Machine-learning estimates, not calculations

[ML-predicted r²SCAN+rVV10] W(100) (Im3̄m)/ScAlCO(011̄2) (R3̄m) interface (remark: this method failed a lab check: work of separation): work of interfacial separation = 2.6 J/m^2
[ML-predicted r²SCAN+rVV10] I4/m Nb4N5(100) on I4/mmm Ca4P2O(001) (remark: this method failed a lab check: work of separation): work of interfacial separation = 1.3 J/m^2
[ML-predicted r²SCAN+rVV10] Sc₅Ge₃(101̄0) (P6₃/mcm)/CuGaS₂(101) (I4̄2d) interface (remark: this method failed a lab check: work of separation): work of interfacial separation = 2.2 J/m^2
[ML-predicted r²SCAN+rVV10] PtCoO₂(011̄2) (R3̄m)/Sr(0001) (P6₃/mmc) interface: work of interfacial separation = 2.4 J/m^2
[ML-predicted r²SCAN+rVV10] Li(110) bonded to BN(0001) (layered boron nitride structure) (remark: this method failed its lab check): work of separation (WoS) = 0.2 J/m^2
[ML-predicted r²SCAN+rVV10] GeO₂(110) (P4₂/mnm)/KCl(110) (Fm3̄m) interface: work of interfacial separation = 0.7 J/m^2
[ML-predicted r²SCAN+rVV10] Au(001) bonded to V-terminated V₂AlC(0001) (211 MAX type) (remark: this method has passed no lab check, and failed one on pairs that react): work of separation (WoS) = 4.1 J/m^2
[ML-predicted r²SCAN+rVV10] AlP(110) (F4̄3m)/GaN(110) (F4̄3m) interface: work of interfacial separation = 2 J/m^2
[ML-predicted r²SCAN+rVV10] NdSe(100) (Fm3̄m)/FeAl₆(100) (Cmcm) interface: work of interfacial separation = 1.4 J/m^2
[ML-predicted r²SCAN+rVV10] BiFeO₃(112̄0) (R3c)/XeF₄(102̄) (P2₁/c) interface: work of interfacial separation = 1.1 J/m^2
[ML-predicted r²SCAN+rVV10] V(110) bonded to NbSi₂(112̄1) (C40 type) (remark: this method has passed no lab check, and failed one on pairs that react): work of separation (WoS) = 4.7 J/m^2
[ML-predicted r²SCAN+rVV10] Ag(001) bonded to B-terminated W₂B(001) (CuAl2 type) (remark: this method has passed no lab check, and failed one on pairs that react): work of separation (WoS) = 2.4 J/m^2
[ML-predicted r²SCAN+rVV10] Ca₂ZnN₂(001) (I4/mmm)/HfZrO₄(001) (P2₁) [ferroelectric hafnia (100)] interface: work of interfacial separation = 1.5 J/m^2
[ML-predicted r²SCAN+rVV10] BaCl₂(001) (Pnma)/RbErS₂(0001) (R3̄m) interface: work of interfacial separation = 0.2 J/m^2
[ML-predicted r²SCAN+rVV10] Pnma NiSi(111) on Cmcm Fe3Al2Si4(001): work of interfacial separation = 3.8 J/m^2
[ML-predicted r²SCAN+rVV10] Rh₂P(110) (Fm3̄m)/RhSi(110) (P2₁3) interface: work of interfacial separation = 3 J/m^2
[ML-predicted r²SCAN+rVV10] MnIr(112) (P4/mmm)/InF₃(011̄2) (R3̄c) interface (remark: this method failed a lab check: work of separation): work of interfacial separation = 1.4 J/m^2
[ML-predicted r²SCAN+rVV10] YPt₂(110) (Fd3̄m)/Sr₃P₂O₈(011̄2) (R3̄m) interface (remark: this method failed a lab check: work of separation): work of interfacial separation = 1.4 J/m^2
[ML-predicted r²SCAN+rVV10] Pd₃Te₂(010) (Cmcm)/KrF₂(101) (I4/mmm) interface (remark: this method failed a lab check: work of separation): work of interfacial separation = 1.8 J/m^2
[ML-predicted r²SCAN+rVV10] Nb₂Se₉(001) (P1̄)/CdGeAs₂(100) (I4̄2d) interface: work of interfacial separation = 0.5 J/m^2
[ML-predicted r²SCAN+rVV10] P4/mmm FePt(101) on P2/c ZnWO4(110) (remark: this method failed a lab check: work of separation): work of interfacial separation = 1.2 J/m^2
[ML-predicted r²SCAN+rVV10] KBr(100) (Fm3̄m)/Cs₂ZrCl₆(100) (Fm3̄m) interface: work of interfacial separation = 0.2 J/m^2
[ML-predicted r²SCAN+rVV10] Ta₆S(101̄) (C2/c)/LaAlO₃(101̄4) (R3̄c) interface (remark: this method failed a lab check: work of separation): work of interfacial separation = 2 J/m^2
[ML-predicted r²SCAN+rVV10] P63/mmc Hf2S(0001) on Fm-3m NbC(100): work of interfacial separation = 3.6 J/m^2